Estimated by a model fitted to DFT

Task: estimate the estimated r2SCAN+rVV10 result for the hexagonal Hf5Si3 (0001)/tetragonal VNi3 (101) interface.
Answer: work of separation (WoS) 4.8 J/m^2

Task: estimate the estimated r2SCAN+rVV10 result for the rhombohedral NaRhO2 (10-14)/cubic MgSe2 (110) interface.
Answer: work of separation (WoS) 1.1 J/m^2

Task: estimate the estimated r2SCAN+rVV10 result for P6222 NbSi2(10-10) on P-4m2 AlInP2(112) [zincblende (110)] (remark: this method failed a lab check: work of separation).
Answer: work of separation (WoS) 1.7 J/m^2

Q: What does estimated r2SCAN+rVV10 give for the hexagonal HfB2 (10-11)/cubic TlBr (110) interface (remark: this method failed a lab check: work of separation)?
A: The work of separation (WoS) is 1 J/m^2.

Task: estimate the estimated r2SCAN+rVV10 result for the rhombohedral Ni3Se2 (11-20)/TiSi2 (001) [Fddd] interface.
Answer: work of separation (WoS) 3.8 J/m^2

Q: What does estimated r2SCAN+rVV10 give for Pm-3m Ti3InN(111) on Fd-3m MgCu2(111)?
A: The work of separation (WoS) is 3.6 J/m^2.

Task: estimate the estimated r2SCAN+rVV10 result for the tetragonal MnGa (001)/rhombohedral RbLuSe2 (0001) interface (remark: this method failed a lab check: work of separation).
Answer: work of separation (WoS) 0.3 J/m^2

Q: What does estimated r2SCAN+rVV10 give for Li (110)/zabuyelite-type Li2CO3 (001) (remark: this method failed a lab check: a work of adhesion's change between two substrates)?
A: The interfacial cleavage energy is 0.6 J/m^2.